Machine-learning estimates, not calculations

According to ML-predicted r2SCAN+rVV10, C2/m TiO(201) on Fm-3m CsF(100) (remark: this method failed a lab check: work of separation) has a work of separation W_sep of 1.21 J/m^2.
At the ML-predicted r2SCAN+rVV10 level, VRh3 (100) on W2B (001) shows a work of separation W_sep of 6.7 J/m^2.
At the ML-predicted r2SCAN+rVV10 level, PbZrO3 (001) on UO3 (100) shows a work of separation W_sep of 1.31 J/m^2.
At the ML-predicted r2SCAN+rVV10 level, TiW (110) [bcc (110)] on Ag (111) shows a work of separation W_sep of 2.89 J/m^2.
At the ML-predicted r2SCAN+rVV10 level, TiSi2 (010) (Fddd) on YZn (100) shows a work of separation W_sep of 3.08 J/m^2.
At the ML-predicted r2SCAN+rVV10 level, CaO2 (001) on ThO2 (111) shows a work of separation W_sep of 0.77 J/m^2.
At the ML-predicted r2SCAN+rVV10 level, LaSb (100) on NaBr (100) (remark: this method failed a lab check: work of separation) shows a work of separation W_sep of 0.24 J/m^2.
At the ML-predicted r2SCAN+rVV10 level, Pm-3m FeNi3(110) on I4/mmm NbGa3(001) shows a work of separation W_sep of 4.16 J/m^2.
At the ML-predicted r2SCAN+rVV10 level, InPO4 (010) on NaMgAs (101) shows a work of separation W_sep of 0.96 J/m^2.
At the ML-predicted r2SCAN+rVV10 level, GaSb (110) on LaOS (201) shows a work of separation W_sep of 0.69 J/m^2.
At the ML-predicted r2SCAN+rVV10 level, TiSe (10-10) on AlF3 (01-12) (remark: this method failed a lab check: work of separation) shows a work of separation W_sep of 0.65 J/m^2.
At the ML-predicted r2SCAN+rVV10 level, CoSi2 (111) on cubic GaN (111)A (remark: this method failed a lab check: work of separation) shows a work of separation W_sep of 2.67 J/m^2.